Surrogate-model predictions

Formula & Method & Remark & Result \\
\hline
SrHfO$_{3}$(101) (Pnma) grown on ThOS(001) (P4/nmm) & ML-r2SCAN+rVV10 & - & interface separation energy 1 J m-2 \\
SiTe$_{2}$(01$\bar{1}$1) (P$\bar{3}$m1) grown on HfB$_{12}$(100) (Fm$\bar{3}$m) & ML-r2SCAN+rVV10 & - & interface separation energy 1.49 J m-2 \\
ScRh$_{3}$(111) (Pm$\bar{3}$m) grown on WC(10$\bar{1}$0) (P$\bar{6}$m2) & ML-r2SCAN+rVV10 & - & interface separation energy 4.8 J m-2 \\
Al(110) (Fm$\bar{3}$m) grown on LaSeF(10$\bar{1}$2) (P6$_{3}$/mmc) & ML-r2SCAN+rVV10 & this method failed a lab check: work of separation & interface separation energy 0.96 J m-2 \\
TiW(100) (Fd$\bar{3}$m) [bcc (100)] grown on RbAlF$_{4}$(001) (P4/mbm) & ML-r2SCAN+rVV10 & this method failed a lab check: work of separation & interface separation energy 0.23 J m-2 \\
Im-3m Cs(111) on Im-3m Li(110) & ML-r2SCAN+rVV10 & - & interface separation energy 0.31 J m-2 \\
MnAl(001) (P4/mmm) grown on PbTi$_{3}$O$_{7}$(001) (P2$_{1}$/m) & ML-r2SCAN+rVV10 & this method failed a lab check: work of separation & interface separation energy 1.91 J m-2 \\
Ti(10$\bar{1}$0) (P6$_{3}$/mmc) grown on Hf(0001) (P6$_{3}$/mmc) & ML-r2SCAN+rVV10 & - & interface separation energy 4.06 J m-2 \\
Cmcm ScGe(010) on Cmc21 Sr2Nb2O7(010) & ML-r2SCAN+rVV10 & this method failed a lab check: work of separation & interface separation energy 1.72 J m-2 \\
HfSiO$_{4}$(110) (I4$_{1}$/amd) grown on LiNbO$_{3}$(11$\bar{2}$0) (R3c) & ML-r2SCAN+rVV10 & - & interface separation energy 1.7 J m-2 \\
Be(0001) coating on SrSnO$_{3}$(001) (orthorhombic perovskite type) & ML-r2SCAN+rVV10 & this method failed a lab check: a work of adhesion's change between two substrates & work of interfacial separation per unit area 2.29 J m-2 \\
Ru$_{5}$Si$_{3}$(110) (Pbam) grown on PrMg(110) (Pm$\bar{3}$m) & ML-r2SCAN+rVV10 & - & interface separation energy 3.64 J m-2 \\
Sc(0001) coating on B-terminated ScB$_{2}$(0001) (aluminium diboride type) & ML-r2SCAN+rVV10 & this method has passed no lab check, and failed one on pairs that react & work of interfacial separation per unit area 7.32 J m-2 \\
Ag$_{2}$GeO$_{3}$(001) (P2$_{1}$2$_{1}$2$_{1}$) grown on ZrSe$_{3}$(001) (P2$_{1}$/m) & ML-r2SCAN+rVV10 & - & interface separation energy 0.74 J m-2 \\
Cmcm YBO3(100) on Pm-3m Na3OCl(110) & ML-r2SCAN+rVV10 & - & interface separation energy 1.79 J m-2 \\
F-43m AlAs(100) on R-3m Ba2NF(10-14) & ML-r2SCAN+rVV10 & - & interface separation energy 1.72 J m-2 \\
Ta$_{2}$C(0001) (P$\bar{3}$m1) grown on YSi(001) (Cmcm) & ML-r2SCAN+rVV10 & - & interface separation energy 3.17 J m-2 \\
Ta(110) (Im$\bar{3}$m) grown on AlNbO$_{4}$(001) (C2/m) & ML-r2SCAN+rVV10 & this method failed a lab check: work of separation & interface separation energy 1.97 J m-2 \\
Sc(0001) coating on TiO2-terminated SrTiO$_{3}$(001) (cubic perovskite type) & ML-r2SCAN+rVV10 & this method failed a lab check: a work of adhesion's change between two substrates & work of interfacial separation per unit area 2.87 J m-2 \\
Cmcm CrB(010) on Pm-3m BaNbO3(100) & ML-r2SCAN+rVV10 & - & interface separation energy 5.26 J m-2 \\
CdGeAs$_{2}$(110) (I$\bar{4}$2d) grown on PbTiO$_{3}$(100) (P4mm) & ML-r2SCAN+rVV10 & - & interface separation energy 0.67 J m-2 \\
In(110) (I4/mmm) grown on YSi$_{2}$(10$\bar{1}$0) (P6/mmm) & ML-r2SCAN+rVV10 & - & interface separation energy 1.21 J m-2 \\
I4/m Ti4O5(100) on P63/mmc V2GaC(0001) & ML-r2SCAN+rVV10 & - & interface separation energy 3.31 J m-2 \\
P63/mmc Ti3SiC2(0001) on P63/mmc NiAs(10-11) & ML-r2SCAN+rVV10 & - & interface separation energy 4.48 J m-2 \\
C2/c Ta2O5(100) on P63/mmc CuAlO2(11-20) & ML-r2SCAN+rVV10 & - & interface separation energy 1.51 J m-2 \\
AuSn(0001) (P6$_{3}$/mmc) grown on AgGaTe$_{2}$(101) (I$\bar{4}$2d) & ML-r2SCAN+rVV10 & this method failed a lab check: work of separation & interface separation energy 1.1 J m-2 \\
Cs(100) (Im$\bar{3}$m) grown on SrS$_{2}$(112) (I4/mcm) & ML-r2SCAN+rVV10 & this method failed a lab check: work of separation & interface separation energy 0.86 J m-2 \\
W(110) (Im$\bar{3}$m) grown on InSe(0001) (P$\bar{6}$m2) & ML-r2SCAN+rVV10 & this method failed a lab check: work of separation & interface separation energy 1.53 J m-2 \\
Mg(10$\bar{1}$0) (P6$_{3}$/mmc) grown on Ru(10$\bar{1}$0) (P6$_{3}$/mmc) & ML-r2SCAN+rVV10 & - & interface separation energy 3.33 J m-2 \\
Ru$_{2}$Si(100) (Pnma) grown on WN(10$\bar{1}$0) (P$\bar{6}$m2) & ML-r2SCAN+rVV10 & - & interface separation energy 2.81 J m-2 \\
RuO$_{2}$(100) (P4$_{2}$/mnm) grown on WB$_{2}$(0001) (P6$_{3}$/mmc) & ML-r2SCAN+rVV10 & - & interface separation energy 4.78 J m-2 \\
Fd-3m YNi2(111) on P63/mmc V2GaC(0001) & ML-r2SCAN+rVV10 & - & interface separation energy 3.63 J m-2 \\